Estimates for ideal, clean interfaces

a P4/mmm PdHg(110)/I4/mcm CuAl2(110) junction was studied in surrogate r²SCAN+rVV10, where its work of separation equals 2.52 J/m².

Within surrogate r²SCAN+rVV10, P42/mnm SnO2(100) on Cmce KO(110) is found to have a work of separation of 0.97 J/m².

Within surrogate r²SCAN+rVV10, a P63/mmc Lu(0001)/C2/m TaAs2(10-1) junction is found to have a work of separation of 3.19 J/m².

Within surrogate r²SCAN+rVV10, a Pnma SrNbO3(100)/Pmc21 AlInN2(100) [wurtzite (11-20)] junction (remark: this method failed a lab check: work of separation) is found to have a work of separation of 2.05 J/m².

Within surrogate r²SCAN+rVV10, a C2/c Ba2ZnO3(001)/I4/mmm Bi2O2Se(103) junction is found to have a work of separation of 1.02 J/m².

Within surrogate r²SCAN+rVV10, Pm-3m MgPd(100) on Pca21 ZrO2(100) (remark: this method failed a lab check: work of separation) is found to have a work of separation of 1.46 J/m².

Within surrogate r²SCAN+rVV10, an Ibam Ti6Ge5(010)/Fddd RuAl2(101) junction (remark: this method failed a lab check: work of separation) is found to have a work of separation of 3.14 J/m².

a P63/mmc AuSn(0001)/P63/mmc Os(0001) junction was studied in surrogate r²SCAN+rVV10, where its work of separation equals 3.13 J/m².

a Pm-3m CoAl(110)/Pbam PbZrO3(001) junction was studied in surrogate r²SCAN+rVV10 (remark: this method failed a lab check: work of separation), where its work of separation equals 1.36 J/m².

Within surrogate r²SCAN+rVV10, a Fm-3m Ac(111)/P42/nmc HfO2(100) junction (remark: this method failed a lab check: work of separation) is found to have a work of separation of 1.58 J/m².

an I4mm Pb2ZrTiO6(100) [perovskite (110)]/Fm-3m LaP(100) junction was studied in surrogate r²SCAN+rVV10, where its work of separation equals 1.12 J/m².

Within surrogate r²SCAN+rVV10, a P63/mmc Ti3AlC2(0001)/P63/mcm Hf5Si3(0001) junction is found to have a work of separation of 4.23 J/m².

a Fm-3m SrF2(111)/F-43m BeS(111)B junction was studied in surrogate r²SCAN+rVV10, where its work of separation equals 0.89 J/m².

a P63/mmc Ti(10-10)/R-3m Sb2Te2Se(0001) junction was studied in surrogate r²SCAN+rVV10 (remark: this method failed a lab check: work of separation), where its work of separation equals 2.73 J/m².

Within surrogate r²SCAN+rVV10, a Fm-3m TiN(100)/P41212 Ti5Si4(001) junction is found to have a work of separation of 2.47 J/m².

Within surrogate r²SCAN+rVV10, a Fm-3m TiC(100)/Pmn21 AgCd2GaS4(100) junction (remark: this method failed a lab check: work of separation) is found to have a work of separation of 0.84 J/m².

Within surrogate r²SCAN+rVV10, Cmcm LaRh(010) on P-3m1 SrMg2N2(10-11) (remark: this method failed a lab check: work of separation) is found to have a work of separation of 0.78 J/m².

a Pmmn Ag3Sn(100)/Fm-3m TiC(100) junction was studied in surrogate r²SCAN+rVV10, where its work of separation equals 1.53 J/m².

Fm-3m Yb(110) on Fm-3m CaF2(110) was studied in surrogate r²SCAN+rVV10 (remark: this method failed a lab check: work of separation), where its work of separation equals 1.23 J/m².

Within surrogate r²SCAN+rVV10, Pd(001) on a V-terminated A15-type V3Si(001) substrate (remark: this method has passed no lab check, and failed one on pairs that react) is found to have a work of separation of 5.01 J/m².

Au(001) on a Sr-terminated orthorhombic perovskite-type SrSnO3(010) substrate was studied in surrogate r²SCAN+rVV10 (remark: this method failed a lab check: a work of adhesion's change between two substrates), where its work of separation equals 0.96 J/m².

P-4m2 AlGaAs2(001) [zincblende (100)] on I41/a SrWO4(001) was studied in surrogate r²SCAN+rVV10, where its work of separation equals 0.76 J/m².

a Pm-3m NbIr3(100)/P63/mmc Cr2AlC(0001) junction was studied in surrogate r²SCAN+rVV10, where its work of separation equals 5.92 J/m².

Within surrogate r²SCAN+rVV10, a Fm-3m TaC(100)/I4/mmm CaO2(001) junction (remark: this method failed a lab check: work of separation) is found to have a work of separation of 4.49 J/m².

Within surrogate r²SCAN+rVV10, a P4/mmm TiAlN2(001) [rock salt (100)]/I4/mmm NbGa3(001) junction is found to have a work of separation of 2.11 J/m².

Within surrogate r²SCAN+rVV10, Fm-3m YP(100) on P63/mmc MoS2(0001) (remark: this method failed a lab check: work of separation) is found to have a work of separation of 0.45 J/m².

a Cmc21 Ge2ON2(100)/I4/mmm Cs2HgO2(110) junction was studied in surrogate r²SCAN+rVV10, where its work of separation equals 0.87 J/m².

Within surrogate r²SCAN+rVV10, a Pm-3m YAg(100)/P-62m TaN(10-10) junction is found to have a work of separation of 4.1 J/m².

F-43m InAs(100) on F-43m AlSb(110) was studied in surrogate r²SCAN+rVV10, where its work of separation equals 0.89 J/m².

Within surrogate r²SCAN+rVV10, a Pm-3m RuAl(110)/P-3m1 Zr5Te6(10-11) junction is found to have a work of separation of 1.93 J/m².

a Pmmn Cu3Al(100)/P-3m1 TiTe2(0001) junction was studied in surrogate r²SCAN+rVV10, where its work of separation equals 0.87 J/m².

Within surrogate r²SCAN+rVV10, a P63/mmc Tc(10-10)/P21212 Pd7Se4(010) junction is found to have a work of separation of 3.46 J/m².